Within ML-DFT-r2SCAN, the (001) surface of Ba6Sr16Ga4Pd3Au5 (space group P4mm) is found to have an E_surf of 0.35 J/m^2.
Within ML-DFT-r2SCAN, CaTcB2O6 (space group R-3) (T = 300 K) is found to have a κ_lat without phonon-isotope scattering of 11.9 W/(m·K).
TaPO2Cl6 (space group Pc) was studied in ML-r2SCAN+rVV10, where its estimated energy band gap equals 3.68 eV.
AgS2 (space group P-1) (temperature: 300) was studied in ML-DFT-r2SCAN, where its isotopically pure average lattice thermal conductivity at 300 K (r2SCAN, BTE) equals 0.86 W/(m·K).
Within ML-r2SCAN+rVV10, non-crystalline Si0.77B0.15Al0.08O1.885 (remark: a learned potential made the glass) is found to have an E_form of -2.92 eV/atom.
Ru2Sr4O9 (space group P-3m1) (T = 300 K) was studied in ML-DFT-r2SCAN, where its κ_lat without phonon-isotope scattering equals 1.82 W/(m·K).
Within ML-r2SCAN+rVV10, the (001) surface of NbV3O10 (space group I4/mmm) is found to have a VBM depth below vacuum of 7.88 eV.
Within an ML model of a dielectric-dependent hybrid with spin–orbit coupling, PbTiO3/BaSn0.25Ti0.75O3 on Ba0.5Pb0.5TiO3(001) (remark: this method failed a lab check) is found to have a conduction-band offset (second layer minus the first layer) of -0.02 eV.
Within ML-DFT-r2SCAN, a film of Mo3Ca on amorphous ZrO2 (remark: a learned potential made the glass; this method failed a lab check) is found to have an effective metal work function of 3.55 eV.
NpMgO4 (space group Cmmm) was studied in ML-DFT-PBEsol, where its K_0 equals 134 GPa.
CuPN2(101) with a Na(110) overlayer was studied in ML-r2SCAN+rVV10 (remark: this method failed a lab check), where its work of interfacial separation equals 1.96 J/m^2.
Within ML-DFT-r2SCAN, a film of Cd3Ru on amorphous ZrO2 (remark: a learned potential made the glass) is found to have an unrelaxed W_sep of 0.59 J/m^2.
Within ML-HSE06 with spin–orbit coupling, the interface of Si0.96875Ge0.03125 with Si0.71875Ge0.1875Sn0.09375, pseudomorphic on Ge(001) (remark: this method failed a lab check) is found to have a valence-band offset (first layer minus the second layer) of -0.15 eV.
ScZnO (space group P4/mmm) was studied in ML-DFT-r2SCAN, where its estimated energy band gap equals 0.00 eV.
Within ML-DFT-HSE06, Mn3Te2S4 (space group Cmcm) is found to have a heat of formation of -0.64 eV/atom.
the interface of Si0.875Ge0.125 with Si0.34375Ge0.65625, pseudomorphic on Ge(001) was studied in ML-HSE06 with spin–orbit coupling (remark: this method failed a lab check), where its conduction-band offset (second layer minus the first layer) equals 0.50 eV.
Within ML-DFT-r2SCAN, ZrBiAu (space group I4mm) is found to have a heat of formation of -0.35 eV/atom.
Within ML-DFT-r2SCAN, Bi12Sr (space group I4/mmm) is found to have an ω_p of 4.67 eV.
CdZn2P6 (space group Pm) was studied in ML-DFT-r2SCAN, where its static dielectric constant κ equals 12.5.
Within ML-DFT-r2SCAN, FeLa6Ge2Te14 (space group P3) is found to have a hole mass of 3.6 m_0.
A vacancy on the sulfur sublattice (VS) in Mg16PS15 (space group Fmm2) was studied in ML-DD-RSH-CAM (remark: further charges may be stable), where its (-/0) thermodynamic transition level above the valence band edge equals 3.08 eV.
Re(0001) deposited on orthorhombic perovskite-structured LaInO3(001) was studied in ML-r2SCAN+rVV10 with HSE06 band edges, where its E_c − E_F at the interface equals 1.23 eV.
Selenium incorporated on the antimony sublattice (SeSb) in Ni3Pa3Sb4 (space group I-43d) was studied in ML-DD-RSH-CAM (remark: further charges may be stable), where its (0/+) thermodynamic transition level above the valence band edge equals 0.51 eV.
the Zn6AgCa12 (310) surface (space group Im-3) was studied in ML-RPBE, where its N adsorption energy (RPBE) equals -1.28 eV.
NiBaSe2 (space group P4/nmm) was studied in ML-DFT-r2SCAN, where its estimated energy band gap equals 0.00 eV.
Within ML-r2SCAN+U, Cr2Ca2O7 (space group C2/m) (remark: without LO-TO splitting) is found to have a highest Γ-point phonon frequency of 908 1/cm.
Rh5Sn10Ni5Nb4Be4 (space group Amm2) was studied in ML-DFT-r2SCAN, where its K_0 equals 146 GPa.
Within ML-r2SCAN+rVV10, non-crystalline Hf0.82Sr0.13Y0.05O1.845 (remark: a learned potential made the glass) is found to have a density (d) of 8.57 g/cm^3.
Ni2Zr2CsAs3O15 (space group Cc) was studied in ML-DFT-r2SCAN, where its K_0 equals 74 GPa.
Within ML-r2SCAN with HSE06 band edges, O on F's site in YSF (space group P4/nmm) (remark: further charges may be stable) is found to have a (-/0) thermodynamic transition level above the valence band edge of 0.28 eV.
CdBi4As4Se (space group Cm) was studied in ML-r2SCAN+rVV10, where its estimated energy band gap equals 0.00 eV.
Ti4ZrScBe12O7N11 (space group Pc) was studied in ML-DFT-HSE06, where its heat of formation equals -1.93 eV/atom.